Estimates for ideal, clean interfaces

* P63/mmc AuSn(0001) on P-3m1 MgCl2(0001): estimated r2SCAN+rVV10 (remark: this method failed a lab check: work of separation) work of interfacial separation 0.2 J/m2
* NbRh3(110) (Pm-3m)/Hf2Ge(112) (I4/mcm) interface: estimated r2SCAN+rVV10 work of interfacial separation 4.8 J/m2
* Ru(0001) (P63/mmc)/VB2(10-11) (P6/mmm) interface: estimated r2SCAN+rVV10 work of interfacial separation 4.1 J/m2
* I-4 Zr3Te(110) on Pm-3m SrMg(100): estimated r2SCAN+rVV10 work of interfacial separation 2.1 J/m2
* C2/m AlNbO4(110) on Fm-3m RbH(110): estimated r2SCAN+rVV10 work of interfacial separation 1.2 J/m2
* CdTe(111)B (F-43m)/Li2Te(111) (Fm-3m) interface: estimated r2SCAN+rVV10 work of interfacial separation 0.7 J/m2
* CrB4(100) (Pnnm)/MgF2(101) (P42/mnm) interface: estimated r2SCAN+rVV10 (remark: this method failed a lab check: work of separation) work of interfacial separation 1.1 J/m2
* TaIr3(100) (Pm-3m)/V3Sn(100) (Pm-3n) interface: estimated r2SCAN+rVV10 work of interfacial separation 5.2 J/m2
* Be(0001) on Ti-ended Ti2AlN(0001) (211 MAX structure): estimated r2SCAN+rVV10 (remark: this method has passed no lab check, and failed one on pairs that react) work of separation (WoS) 4.6 J/m2
* Zn(0001) (P63/mmc)/NbTe4(100) (P4/mcc) interface: estimated r2SCAN+rVV10 work of interfacial separation 0.5 J/m2
* Fe2B(101) (I4/mcm)/Ta2AlC(0001) (P63/mmc) interface: estimated r2SCAN+rVV10 work of interfacial separation 5.1 J/m2
* ZrSiSe(001) (P4/nmm)/MnPt(001) (P4/mmm) interface: estimated r2SCAN+rVV10 work of interfacial separation 1.6 J/m2
* NaLuS2(10-14) (R-3m)/Mg2Si(111) (Fm-3m) interface: estimated r2SCAN+rVV10 work of interfacial separation 0.8 J/m2
* Re(10-10) (P63/mmc)/Ru(0001) (P63/mmc) interface: estimated r2SCAN+rVV10 work of interfacial separation 5.5 J/m2
* Pm-3m ScPt(110) on R3m NiS(11-20): estimated r2SCAN+rVV10 work of interfacial separation 2.2 J/m2
* I4/mmm MoSi2(110) on Fd-3m Si(110): estimated r2SCAN+rVV10 (remark: this method failed a lab check: work of separation) work of interfacial separation 2.6 J/m2
* Pd(110) (Fm-3m)/CdBr2(0001) (P63mc) [4H polytype] interface: estimated r2SCAN+rVV10 (remark: this method failed a lab check: work of separation) work of interfacial separation 0.7 J/m2
* PdSe2(001) (Pbca)/ZnSe(110) (F-43m) interface: estimated r2SCAN+rVV10 work of interfacial separation 0.3 J/m2
* Ta2C(10-10) (P-3m1)/Cu2ZnSiS4(010) (Pmn21) interface: estimated r2SCAN+rVV10 (remark: this method failed a lab check: work of separation) work of interfacial separation 2.2 J/m2
* P4/nmm BiOCl(001) on Pm-3m BaZrO3(110): estimated r2SCAN+rVV10 work of interfacial separation 0.4 J/m2
* AlB2(0001) (P6/mmm)/Ba3P4(010) (Fdd2) interface: estimated r2SCAN+rVV10 (remark: this method failed a lab check: work of separation) work of interfacial separation 1.2 J/m2
* InSe(0001) (R3m)/InS(101) (Pnnm) interface: estimated r2SCAN+rVV10 work of interfacial separation 0.3 J/m2
* Pnma NiSi(011) on Pm-3m YMg(100): estimated r2SCAN+rVV10 work of interfacial separation 3.1 J/m2
* F-43m SiGe(110) on Pca21 Bi2MoO6(120): estimated r2SCAN+rVV10 work of interfacial separation 1.4 J/m2